Task: estimate the ML-r²SCAN result for NiIr2Au in P4/mmm.
Answer: formation energy per atom 0.18 eV per atom

Task: estimate the ML-r²SCAN result for Mg3MnTe4 in P-4m2.
Answer: shear elastic modulus 13.5 GPa

Task: estimate the ML-r²SCAN+rVV10 result for La4Sc8Si3Bi3Se6 in Cmmm.
Answer: plasma frequency 2.31 eV

Q: What does ML-r²SCAN give for Sr2BiVO6 in Cmc2_1?
A: The average electron effective mass is 3.7 m0.

Q: What does ML-r²SCAN give for CeGd3Ru4O16 in C2/c (remark: without LO-TO splitting)?
A: The maximum zone-center phonon frequency (no LO-TO splitting) is 752 cm-1.

Task: estimate the ML-r²SCAN result for the (11-20) face of HfZr2Rh9 in R3m.
Answer: workfunction 4.30 eV

Task: estimate the ML-r²SCAN with HSE06 band edges result for magnesium-site iron (Fe_{Mg}) in MgSb4Se7 in C2/m (remark: further charges may be stable).
Answer: ε(+1/0) − Ev 0.25 eV

Task: estimate the ML-r²SCAN+rVV10 result for the (2-1-16) face of Li2Tl3Cr2B3O13 in R3.
Answer: ionization potential (IP) 5.73 eV

Q: What does ML-r²SCAN+rVV10 with HSE06 band edges give for Fm-3m ScS(100) on P63/mmc WS2(0001) (remark: this method failed a lab check)?
A: The Schottky barrier to the conduction band is 0.31 eV.

Task: estimate the ML-r²SCAN+rVV10 result for Cd6TeSe5 in P3m1.
Answer: average electron effective mass 0.102 m0

Q: What does ML-r²SCAN with HSE06 band edges give for aluminum-site magnesium (Mg_{Al}) in Rh2O3(II)-type Al2O3 (remark: further charges may be stable)?
A: The ε(0/−1) − Ev is 1.63 eV.

Q: What does ML-r²SCAN+rVV10 give for the (114) surface of CeTe in I41md?
A: The surface formation energy is 0.84 J m⁻².

Q: What does ML-r²SCAN with HSE06 band edges give for oxygen-site nitrogen (N_{O}) in CaSc2TiO6 in R3 (remark: further charges may be stable)?
A: The ε(+1/0) − Ev is 1.89 eV.

Task: estimate the ML-HSE result for Mn3GeS7 in Cmce.
Answer: estimated band gap 0.00 eV

Q: What does ML-HSE06+SOC give for the In0.0625Al0.75Ga0.1875As0.5625P0.4375/AlGaAs (31.25% Al) interface on a (110) GaAs substrate (remark: this method failed a lab check)?
A: The ΔEv (In0.0625Al0.75Ga0.1875As0.5625P0.4375 relative to Al0.3125Ga0.6875As) is -0.41 eV.

Task: estimate the ML model of the study of adsorption in HSE06 (starting from r²SCAN's structures) result for the (100) face of Rb2HgGeBa2S2 in C2.
Answer: S adsorption energy (HSE06) -1.14 eV